# Output of a DFT surrogate for materials that may not exist (not first-principles results)

## Sr2YAg5Se6 [C2/m]
ML-DFT-r2SCAN results
vibrational free energy (100 K): 10.9 meV/atom

## Ba₂Be₂As₂O [C2/m]
ML-DFT-r2SCAN results
vibrational free energy (100 K): 41.3 meV/atom

## Pd₄Te [P3]
ML-DFT-r2SCAN results
vibrational free energy (100 K): 13.3 meV/atom

## Ag₂MgInF₇ weberite
ML-DFT-r2SCAN results
vibrational free energy (100 K): 39.5 meV/atom